Estimated by a model fitted to DFT

zirconium silicon sulfide (001) on an Y₃GaO₆(110) substrate; estimated r²SCAN+rVV10 (remark: this method failed a lab check: work of separation); interfacial work of separation 0.68 J m-2